Predictions of a model fitted to DFT for materials that may not exist (not first-principles results):

With ML-r2SCAN+rVV10, we obtain for the (010) surface of YOs2GeC (Cmcm) a surface energy of 2.19 J m-2.

Calculations on tetragonal ZrSiO₄ (110) covered by tetragonal CuAl₂ (101) with ML-r2SCAN+rVV10 (remark: this method failed a lab check) yield a W_sep of 0.94 J m-2.

With ML-r2SCAN+rVV10, we obtain for a neutral Te vacancy in Ca3CdZnAs2Te2 (R-3m) (Te-rich) an E_form of 4.35 eV.

With ML-r2SCANh, we obtain for cubic thulium oxide (remark: without LO-TO splitting) a top zone-centre optical mode of 618 cm⁻¹.

Calculations on a BaSnₓGe₁₋ₓO₃ (x = 0.5)/BaₓCa₁₋ₓZrO₃ (x = 0.5) heterostructure on SrTiO₃(001) with an ML model of a dielectric-dependent hybrid+SOC (remark: this method failed a lab check) yield a valence band offset of BaSn₀.₅Ge₀.₅O₃ with respect to Ba₀.₅Ca₀.₅ZrO₃ of 0.14 eV.

With ML-hybrid DFT (HSE06), we obtain for Ba₅Zr₂Si₃GeO₁₆ (P2₁3, #198) an estimated bandgap energy of 4.91 eV.

With ML-DFT (r2SCAN), we obtain for LaRh₃ deposited on ZnS (110) an interface energy E_int of -0.61 J m-2.

Calculations on Ca₂NpNbBi₃O₁₂ (R3, #146) with ML-DFT (r2SCAN) (remark: without LO-TO splitting) yield a top zone-centre optical mode of 775 cm⁻¹.

With ML-HSE06+SOC, we obtain for a GaP₁₋ₓSbₓ (x = 0.4375)/Si₁₋ₓGeₓ (x = 0.625) heterostructure on GaAs(001) (remark: this method failed a lab check) a conduction band offset of Si₀.₃₇₅Ge₀.₆₂₅ with respect to GaP₀.₅₆₂₅Sb₀.₄₃₇₅ of -0.39 eV.

With ML-DFT (r2SCAN), we obtain for the (0001) surface of Sr2Al3In (R-3m) a surface energy of 0.73 J m-2.

With ML-hybrid DFT (HSE06), we obtain for Ga₂F₃(110) surface (C2/m, #12) (from the bulk band edges) a valence band maximum below the vacuum level of 5.91 eV.

With ML-hybrid DFT (HSE06), we obtain for an Asᵢ center in Ca₃GaAs₃ (Cmce, #64) (remark: further charges may be stable) a (0/-1) thermodynamic transition level above the valence band edge of 0.65 eV.

Calculations on ZnVI₃ (P1̄, #2) with ML-r2SCAN+rVV10 yield a heat of formation of -0.64 eV atom⁻¹.

With ML-DFT (r2SCAN), we obtain for CuRh₂O₄(110) surface (Fd3̄m, #227) a surface energy of 1.50 J m-2.

With an ML model of the study of a defect (r2SCAN+rVV10, against HSE06's band edges), we obtain for N on O's site in Ca4Bi2O (I4/mmm) (remark: further charges may be stable) a defect formation energy E_f (EF at midgap, most favorable chemical potentials) of -0.43 eV.

With ML-r2SCAN+rVV10, we obtain for a neutral O vacancy in MgSiTeO6 (P42nm) (O-rich) an E_form of 2.90 eV.

Calculations on an AlₓGa₁₋ₓSb (x = 0.875)/InₓGa₁₋ₓSb (x = 0.25) heterostructure on InP(001) with ML-HSE06+SOC (remark: this method failed a lab check) yield a conduction band offset of In₀.₂₅Ga₀.₇₅Sb with respect to Al₀.₈₇₅Ga₀.₁₂₅Sb of -0.14 eV.

With ML-r2SCAN+U, we obtain for CaAs₂O₆ (Cmc2₁, #36) a bulk modulus of 140 GPa.

Calculations on a MgTe/InₓAl₁₋ₓSb (x = 0.8125) heterostructure on InSb(001) with ML-HSE06+SOC (remark: this method failed a lab check) yield a conduction band offset of In₀.₈₁₂₅Al₀.₁₈₇₅Sb with respect to MgTe of -1.14 eV.

Calculations on Rh₃GaO₆(213̄4) surface (R3̄, #148) with an ML model of the study of adsorption in HSE06 (starting from r2SCAN's structures) yield a HSE06 adsorption energy of F of -0.11 eV.

Calculations on thoreaulite (SnTa₂O₆) with ML-r2SCANh yield a low-frequency dielectric constant of 56.0.

Calculations on ScMnMoP₃O₁₅(111̄) surface (P2₁/c, #14) with ML-DFT (r2SCAN) yield a surface energy of 0.70 J m-2.

With ML-DFT (r2SCAN), we obtain for amorphous SiO2/HfO2 with an oxide layer of 75% Sr and 25% Be (remark: a learned potential made the glass; this method failed a lab check; the HfO2 is largely crystalline) a ΔVT of -0.956 V.

Calculations on a Te_Sc center in InScTe₃ (Cc, #9) with ML-r2SCAN+rVV10 with HSE06 band edges (remark: further charges may be stable) yield a (0/-1) thermodynamic transition level above the valence band edge of 0.57 eV.